Estimates from a network trained on simulations for possibly hypothetical materials (not simulated directly)

We ran ML-r²SCAN+rVV10 on amorphous Si0.84Al0.16O0.96N0.64 (remark: a learned potential made the glass) and found that its density (d) is 2.73 g/cm³.

When amorphous As6Te65Se29 (at.%) is calculated with ML-r²SCAN+rVV10 (remark: a learned potential made the glass), the density (d) is 5.36 g/cm³.